# Properties predicted by machine learning (not first-principles results)

CoCrLuO6 (P42nm) | ML-r2SCAN+U | phonon band centre 391 cm^-1
CsOsO3N (Pnma) | ML-DFT-r2SCAN | effective hole mass along the crystallographic c axis 13.4 mₑ
Y3Al3Cu4Pt2 (Fm-3m) | ML-DFT-r2SCAN | longitudinal sound velocity 4.71 km s⁻¹
ErCuS2 (Pnma) | ML-DFT-r2SCAN | widest gap in the phonon density of states 40 cm^-1